Machine-learning estimates, not calculations

Formula  Symmetry  Case  Functional  Remark  Result
A-La2O3  -  Ga substituting for La next to S at an O site  estimated HSE06  shallow levels aren't counted  +2/0 thermodynamic level (from VBM) 2.06 eV
monoclinic HfO2  P21/c  1NN complex of the Sn_Hf substitutional defect with one N atom in an interstitial position  ML-predicted HSE06  shallow levels aren't counted  transition level for -3/-5 relative to the VBM 5.12 eV
4H-SiC  -  Fe_i defect next to Cl substituting for C  surrogate HSE06  shallow levels aren't counted  position of the +3/+2 level above the VBM 1.43 eV
tetragonal SrTiO3  -  silicon on the strontium site next to a K_i interstitial  ML-estimated HSE06  shallow levels aren't counted  +3/+2 ionization level above the VBM 3.06 eV
theta-Al2O3  -  complex formed by vanadium at an interstitial site and Co at an interstitial site  ML-DFT-HSE06  shallow levels aren't counted  (0/-) CTL above the VBM 6.14 eV
2H-AlN  -  C_N-Be_i pair  estimated HSE06  shallow levels aren't counted  ε(+1/-1) − E_V 4.74 eV
wurtzite GaN  P63mc  Mo substituting for Ga paired with Sn substituting for Ga  estimated HSE06  shallow levels aren't counted  energy of the +2/+1 transition above the valence band top 2.1 eV
zinc-blende SiGe  -  nearest-neighbour pair of the Mn_i defect and the Sb-on-Si substitution, an ordered alloy  ML-predicted HSE06  shallow levels aren't counted  +1/0 ionization level above the VBM 0.91 eV
zinc-blende InP  -  Mg atom occupying an In site next to a C atom at an interstitial site  surrogate HSE06  shallow levels aren't counted  transition level above valence band (+1/0) 0.87 eV
rutile (TiO2)  -  nearest-neighbour pair of one Sc atom in place of a host Ti atom and B at a site normally held by Ti  ML-predicted HSE06  shallow levels aren't counted  location of ε(+1/0) above the valence band edge 0.46 eV
silicon  -  interstitial Co next to interstitial F  ML-estimated HSE06  shallow levels aren't counted  transition level for +2/0 relative to the VBM 0.26 eV
wurtzite BeO  -  interstitial N atom and the Nb-on-Be substitution on neighbouring sites  ML-HSE06  shallow levels aren't counted  E(+1/0) − E_VBM 4.03 eV
m-ZrO2  -  Sr at a Zr site paired with a Na atom at an interstitial site  estimated HSE06  shallow levels aren't counted  transition level above valence band (+1/-1) 1.16 eV
germanium  -  extra, interstitial O atom beside O at a Ge site  ML-predicted HSE06  shallow levels aren't counted  position of the +2/+1 level above the VBM 0.11 eV
β-Ga2O3  -  Li_Ga-Si_O pair  ML-estimated HSE06  shallow levels aren't counted  thermodynamic charge transition level (0/-2) from the valence band 3.66 eV
h-BN  -  interstitial Mn paired with a N_i interstitial  ML-predicted HSE06  shallow levels aren't counted  transition level for +1/0 relative to the VBM 2.54 eV
bixbyite In2O3  -  1NN complex of Nb at a site normally held by In with the Cu interstitial  ML-predicted HSE06  shallow levels aren't counted  position of the +4/+3 level above the VBM 0.7 eV
rutile SnO2  -  nearest-neighbour pair of substitutional Zn on the Sn site and interstitial Cu  estimated HSE06  shallow levels aren't counted  transition level above valence band (+1/0) 1.22 eV
α-quartz SiO2  -  nearest-neighbour pair of Hf occupying one Si site and substitutional B on the Si site  estimated HSE06  shallow levels aren't counted  E(+1/0) − E_VBM 0.33 eV
2H-WS2  P63/mmc  first-neighbour pair formed by one Ti atom in place of a host W atom and N occupying one S site  ML-HSE06  shallow levels aren't counted  -1/-2 level relative to the VBM 0.9 eV
zircon, ZrSiO4  -  F at an O site paired with Hf substituting for Zr  estimated HSE06  shallow levels aren't counted  energy of the -1/-2 transition above the valence band top 6.27 eV
Hf0.5Zr0.5O2 in hafnia's polar orthorhombic form, with Hf and Zr in alternate (001) planes  -  1NN complex of the Li interstitial with the W_Hf substitutional defect  estimated HSE06  shallow levels aren't counted  -1/-2 level, VBM-referenced 4.71 eV
beta-Si3N4  P63/m  As on N's site next to Li on Si's site  estimated HSE06  shallow levels aren't counted  transition level above valence band (-1/-2) 3.2 eV
zinc-blende ZnSe  F-43m  single Br atom replacing Se and C at a site normally held by Se side by side  ML-HSE06  shallow levels aren't counted  0/-1 ionization level above the VBM 0.73 eV